Machine-learning estimates, not calculations

O on N's site next to interstitial Na in wurtzite GaN (P63mc) was studied in ML-predicted HSE06 (remark: shallow levels aren't counted), where its ε(2+/0) − E_v equals 3.04 eV.

Within ML-HSE06, Si on the C site next to interstitial Ni (Si_C–Ni_i) in 4H-silicon carbide is found to have a binding energy (energy cost of separating the pair) for (Si_C–Ni_i)[0] from Si_C[0] + Ni_i[0] of 0.56 eV.

Within estimated HSE06, Fe on Al's site next to Zr on Al's site in wurtzite AlN (P63mc) is found to have a binding energy (energy cost of separating the pair) for (Fe_Al–Zr_Al)[0] from Fe_Al[−] + Zr_Al[+] of 0.89 eV.

Within surrogate HSE06, Mg on Hf's site next to interstitial vanadium (V, which isn't a vacancy) in monoclinic HfO2 (P21/c) (remark: shallow levels aren't counted) is found to have an ε(+/0) − E_v of 3.18 eV.

Within ML-estimated HSE06, a Cu substitutional on Ga next to a S substitutional on O (Cu_Ga–S_O) in monoclinic gallium oxide (remark: shallow levels aren't counted) is found to have an ε(4+/2+) − E_v of 1.58 eV.

A Mg substitutional on Al next to a Re substitutional on Al (Mg_Al–Re_Al) in corundum (alumina) was studied in ML-predicted HSE06, where its binding energy (energy cost of separating the pair) for (Mg_Al–Re_Al)[2−] from Mg_Al[−] + Re_Al[−] equals -0.34 eV.

Within ML-predicted HSE06, substitutional Ag next to substitutional Ga (Ag_Si–Ga_Si) in Si (silicon) is found to have a binding energy (energy cost of separating the pair) for (Ag_Si–Ga_Si)[−] from Ag_Si[0] + Ga_Si[−] of 0.67 eV.

A Lu substitutional on Zr next to interstitial Co (Lu_Zr–Co_i) in ordered Hf0.5Zr0.5O2 (Pc) (chemically ordered alloy) was studied in surrogate HSE06, where its binding energy (energy cost of separating the pair) for (Lu_Zr–Co_i)[−] from Lu_Zr[−] + Co_i[0] equals 0.17 eV.